Estimates for ideal, clean interfaces

ThRh3 (100) on a Pt (100) substrate | ML-r²SCAN+rVV10 | work of interfacial separation: 4.59 J/m2
Nb (110) coating on TiB (210) (FeB structure) | ML-r²SCAN+rVV10 (remark: this method has passed no lab check, and failed one on pairs that react) | work of separation (WoS): 4.37 J/m2
Pm-3m YAg(110) on Fd-3m LiGa(110) | ML-r²SCAN+rVV10 | work of interfacial separation: 1.84 J/m2
RuAl (110) coating on ZrO2-ended BaZrO3 (001) (cubic perovskite structure) | ML-r²SCAN+rVV10 (remark: this method failed a lab check: a work of adhesion's change between two substrates) | work of separation (WoS): 1.51 J/m2
Pd (100) on a FeSe2 (101) substrate | ML-r²SCAN+rVV10 (remark: this method failed a lab check: work of separation) | work of interfacial separation: 2.26 J/m2
Ni3S2 (10-11) on a LaCu2 (10-11) substrate | ML-r²SCAN+rVV10 | work of interfacial separation: 2.25 J/m2
hexagonal MoTe2 (0001) on a KO (111) substrate | ML-r²SCAN+rVV10 | work of interfacial separation: 0.27 J/m2
Fd-3m Si(110) on Fddd Sc2S3(001) | ML-r²SCAN+rVV10 | work of interfacial separation: 1.43 J/m2
ThTe (111) on a TiAl3 (101) substrate | ML-r²SCAN+rVV10 | work of interfacial separation: 2.74 J/m2
YB2 (10-11) on a Ni3N (0001) substrate | ML-r²SCAN+rVV10 | work of interfacial separation: 3.79 J/m2
P63/mmc Be(10-11) on P6/mmm YbSi2(11-20) | ML-r²SCAN+rVV10 | work of interfacial separation: 1.94 J/m2
Ta2N (10-10) on a W5Si3 (101) substrate | ML-r²SCAN+rVV10 | work of interfacial separation: 5.02 J/m2
P (010) on a Bi2Al4O9 (010) substrate | ML-r²SCAN+rVV10 | work of interfacial separation: 0.21 J/m2
Zr3GeO8 (001) on a NiSi3P4 (100) substrate | ML-r²SCAN+rVV10 | work of interfacial separation: 1.4 J/m2
ZnV2O6 (201) on a RuSb2 (110) substrate | ML-r²SCAN+rVV10 | work of interfacial separation: 0.63 J/m2
Ta2Si (211) on a hexagonal Co (0001) substrate | ML-r²SCAN+rVV10 | work of interfacial separation: 4.48 J/m2